# Machine-learning estimates for real and hypothetical materials

Calculations on melt-quenched amorphous NiSr (atomic ratio Ni:Sr = 82:18) with ML-DFT (r2SCAN) (remark: a learned potential made the glass) yield a ρ of 6.96 g cm⁻³.
Calculations on glassy Si18.5B9.4La5.1Y3.3O63.7 with ML-DFT (r2SCAN) (remark: a learned potential made the glass) yield a static dielectric constant of 7.41.
With ML-DFT (r2SCAN), we obtain for the (110) face of potassium monogermanide (KGe) (I41/acd, No. 142) an ionization potential of 2.40 eV.
Calculations on dilead trioxide (Pb2O3) (P21/c, No. 14) with ML-DFT (r2SCAN) yield a high-frequency dielectric constant of 6.57.